Output of a DFT surrogate for materials that may not exist:

ML-HSE06 predicts that RbScSO (R3m) has an α_el of 9.5 Å³ per formula unit.
ML-HSE06 predicts that Al4Tl3Ni2As5O24 (P31m) has an α_el of 49.4 Å³ per formula unit.